- ReTbCs2N4 (Pmn21): ML-DD-r²SCANH (remark: 4f levels left out) DD-r²SCANH direct–fundamental gap difference Eg,dir − Eg 0.031 eV
- SnBa3O4 (C2): ML-DD-r²SCANH with spin-orbit coupling DD-r²SCANH direct–fundamental gap difference Eg,dir − Eg 0.110 eV